Estimates, from a fitted model

# ML-estimated melting temperature [kelvin]; ML-estimated volume modulus [GPa]; ML-estimated volume per atom V₀ [Å³ per atom]; ML-estimated modulus of elasticity [GPa]
ReCaO₃, 2164 180 11.59 220
F2Rh, 1231 120 12.46 79
Cd₀.₈₁Sr₀.₁₉F₂, 1282 90 13.49 80
Ti₃.₃₁S₀.₆₉, 1738 130 16.24 160
CuIn2Se3As, 1098 45 25.7 53
Ba2CaFe2In8, 1049 48 25.8 69
K2PrCl5, 918 22 28.1 28
Ag₃Tb₂RbS₅, 1345 55 23.3 64
Gd2FeYb, 1026 35 27.6 48
ScRh2, 1933 180 16.02 200
Tm₂Hf, 1812 58 27.5 80
tin ditelluride, 842 29 31.5 37
Pd5RhP, 1453 180 14.38 160
Gd₀.₉₅Al₀.₀₅S₁.₀₀₇O₀.₀₁₅ (Fm3̄m), 2394 100 21.7 120
CeEr4Cr4C7, 2054 150 13.48 200
CsSn4 (I4/mmm), 700 26 34.8 31
NiAg, 1286 130 13.91 130
Cr₀.₀₉Pt₀.₉₁ (Fm3̄m), 1814 270 14.85 210
Co₃Sn₇, 1098 110 18.97 150
Ir₀.₆₇S₁.₃₄O₀.₆₆, 1186 120 15.61 150
Sr₂VSiBiO₈, 1445 75 14.56 90
Gd₀.₉La₀.₁Te₁.₀₁H₀.₀₁₅, 1992 60 29.8 65
CrEu₂S₆ (C2/c), 1352 54 21.2 64
Sn₂AsI₃O₂, 707 20 29.1 27